Machine-learning estimates, not calculations

Formula  Method  Remark  W_sep [J/m2]
Pm-3m PrCd(100)/Cmcm yttrium monosilicide (111) interface  ML-r²SCAN+rVV10  -  1.83
P4/mmm TaRu(101)/Fm-3m barium fluoride (111) interface  ML-r²SCAN+rVV10  this method failed a lab check: work of separation  1.07